## ordered Rb<sub>0.875</sub>Li<sub>0.125</sub>Si<sub>2.125</sub>Ge<sub>0.875</sub> in I4<sub>1</sub>/a
ML-HSE06 results
estimated band gap: 1.3 eV

## HfTi3Sn2C2 in P3m1
ML-HSE06 results
estimated band gap: 0.0 eV

## C<sub>14</sub>H<sub>14</sub>Cl<sub>2</sub>CuN<sub>2</sub>O<sub>2</sub> in P-1
ML-HSE06 results
estimated band gap: 3.2 eV

## LiAc4AuO8 in Cmmm
ML-HSE06 results
estimated band gap: 3.1 eV

## Ag<sub>2</sub>SbSeTe<sub>2</sub> in Cmc2<sub>1</sub>
ML-HSE06 results
estimated band gap: 0.0 eV

## Ca<sub>5</sub>Mn<sub>3</sub>O<sub>24</sub>Ti<sub>5</sub>Y<sub>3</sub> in P1
ML-HSE06 results
estimated band gap: 2.1 eV

## AgCuCdSiTeSe3 in P-1
ML-HSE06 results
estimated band gap: 1.4 eV

## Ba<sub>3</sub>H<sub>10</sub>KLi<sub>3</sub> in P-1
ML-HSE06 results
estimated band gap: 3.6 eV

## Tl2HNO4·2H2O in P21/c
ML-HSE06 results
estimated band gap: 3.7 eV

## double perovskite F<sub>6</sub>InNaRb<sub>2</sub>
ML-HSE06 results
estimated band gap: 7.7 eV

## Cu<sub>2</sub>MgMo<sub>2</sub>O<sub>14</sub>V<sub>2</sub> in P1
ML-HSE06 results
estimated band gap: 3.5 eV

## La<sub>3</sub>Mn<sub>2</sub>O<sub>14</sub>Sb<sub>3</sub> in R-3m
ML-HSE06 results
estimated band gap: 2.4 eV

## ordered Mg<sub>0.5</sub>Hg<sub>0.5</sub>S in Pmc2<sub>1</sub>
ML-HSE06 results
estimated band gap: 2.2 eV

## LiMg<sub>3</sub>O<sub>16</sub>PTi<sub>7</sub> in P1
ML-HSE06 results
estimated band gap: 2.0 eV

## BeCdH<sub>6</sub>K<sub>2</sub> in I-4
ML-HSE06 results
estimated band gap: 4.2 eV

## H<sub>18</sub>K<sub>2</sub>Mn<sub>3</sub>Na<sub>4</sub> in C2/m
ML-HSE06 results
estimated band gap: 3.8 eV